Machine-learning estimates, not calculations

Aem2 Ta3S2(010) on Cmcm ScGe(010) was studied in estimated r²SCAN+rVV10, where its work of separation (WoS) equals 1 J/m2. hexagonal ZnS(0001)A [4H polytype] on a cubic BaF2(111) substrate was studied in estimated r²SCAN+rVV10, where its work of separation (WoS) equals 0.6 J/m2. Within estimated r²SCAN+rVV10, Pm-3m LaSn3(100) on C2/m Lu2Si2O7(010) (remark: this method failed a lab check: work of separation) is found to have a work of separation (WoS) of 1.2 J/m2. Within estimated r²SCAN+rVV10, Im-3m Li(100) on I-42m NiSi3P4(100) (remark: this method failed a lab check: work of separation) is found to have a work of separation (WoS) of 2.3 J/m2. Within estimated r²SCAN+rVV10, I4/mcm Hf2Si(001) on Pm-3m Ti3AlC(100) is found to have a work of separation (WoS) of 4.3 J/m2. hexagonal Cd(10-10) on an orthorhombic Mo2C(010) substrate was studied in estimated r²SCAN+rVV10, where its work of separation (WoS) equals 2.4 J/m2. P-31m Ta2N(10-10) on Fm-3m Al(100) was studied in estimated r²SCAN+rVV10, where its work of separation (WoS) equals 3.1 J/m2. monoclinic Ni3Sn4(100) on a bcc Ta(110) substrate was studied in estimated r²SCAN+rVV10, where its work of separation (WoS) equals 3.5 J/m2. tetragonal ZnF2(110) on a cubic Ar(100) substrate was studied in estimated r²SCAN+rVV10, where its work of separation (WoS) equals 0.1 J/m2. Within estimated r²SCAN+rVV10, tetragonal YSi2(001) on a fcc Pt(100) substrate is found to have a work of separation (WoS) of 5.8 J/m2. Within estimated r²SCAN+rVV10, the rutile-type GeO2(101)/Ca(001) interface (remark: this method failed a lab check: a work of adhesion's change between two substrates) is found to have an interfacial cleavage energy of 3.6 J/m2. Within estimated r²SCAN+rVV10, tetragonal W2B(001) on a tetragonal TiAl3(001) substrate is found to have a work of separation (WoS) of 5.6 J/m2. Within estimated r²SCAN+rVV10, the ε-TaN-type TaN(11−20)/La(111) interface (remark: this method has passed no lab check, and failed one on pairs that react) is found to have an interfacial cleavage energy of 2.8 J/m2. orthorhombic AuSn4(001) on a rutile RuO2(100) substrate was studied in estimated r²SCAN+rVV10, where its work of separation (WoS) equals 1.4 J/m2. Within estimated r²SCAN+rVV10, trigonal Ta2C(0001) on an α2-Ti3Al(20-21) substrate is found to have a work of separation (WoS) of 4.9 J/m2. Pm-3n V3Si(100) on Pm-3m YZn(100) was studied in estimated r²SCAN+rVV10, where its work of separation (WoS) equals 3 J/m2. Within estimated r²SCAN+rVV10, the Al-ended Ti2AlN(0001)/Cr(110) interface (remark: this method has passed no lab check, and failed one on pairs that react) is found to have an interfacial cleavage energy of 3.7 J/m2. Within estimated r²SCAN+rVV10, cubic HoTl(111) on an orthorhombic TlF(001) substrate (remark: this method failed a lab check: work of separation) is found to have a work of separation (WoS) of 1.7 J/m2. Within estimated r²SCAN+rVV10, cubic SrTl(110) on a cubic CuI(110) substrate (remark: this method failed a lab check: work of separation) is found to have a work of separation (WoS) of 1.1 J/m2. Within estimated r²SCAN+rVV10, Fm-3m NiSi2(110) on Fd-3m PrPt2(100) is found to have a work of separation (WoS) of 2.9 J/m2. Pm-3m HoTl(111) on Pm-3m MgAg(110) was studied in estimated r²SCAN+rVV10, where its work of separation (WoS) equals 1.7 J/m2. Within estimated r²SCAN+rVV10, trigonal BaMg2Bi2(0001) on a layered LiNbO2(0001) substrate is found to have a work of separation (WoS) of 0.6 J/m2. Fm-3m Co(111) on Fm-3m CaO(100) was studied in estimated r²SCAN+rVV10 (remark: this method failed a lab check: work of separation), where its work of separation (WoS) equals 1 J/m2. fcc Pb(111) on a hexagonal Ti5Si3(10-10) substrate was studied in estimated r²SCAN+rVV10, where its work of separation (WoS) equals 2.4 J/m2. Within estimated r²SCAN+rVV10, cubic Cu3TaSe4(110) on an ilmenite-type CaSnO3(10-14) substrate is found to have a work of separation (WoS) of 1 J/m2. Within estimated r²SCAN+rVV10, Fm-3m ErAs(100) on Pm-3m Ti3InN(110) is found to have a work of separation (WoS) of 2.6 J/m2. Within estimated r²SCAN+rVV10, rhombohedral Pt3Te4(0001) on a cubic InP(111)B substrate (remark: this method failed a lab check: work of separation) is found to have a work of separation (WoS) of 0.5 J/m2. orthorhombic Co2Si(001) on a rhombohedral ZnSnF6(01-12) substrate was studied in estimated r²SCAN+rVV10 (remark: this method failed a lab check: work of separation), where its work of separation (WoS) equals 0.7 J/m2. Within estimated r²SCAN+rVV10, P-6m2 NbN(10-11) on R-3m SrCN2(01-12) (remark: this method failed a lab check: work of separation) is found to have a work of separation (WoS) of 1.6 J/m2. monoclinic Nb2O5(001) on a trigonal Li2CeP2(10-11) substrate was studied in estimated r²SCAN+rVV10, where its work of separation (WoS) equals 0.6 J/m2. fcc Ni(111) on a trigonal HfSe2(0001) substrate was studied in estimated r²SCAN+rVV10 (remark: this method failed a lab check: work of separation), where its work of separation (WoS) equals 1.2 J/m2. Within estimated r²SCAN+rVV10, cubic LaRh2(110) on a tetragonal ZnSnP2(100) substrate (remark: this method failed a lab check: work of separation) is found to have a work of separation (WoS) of 2.5 J/m2.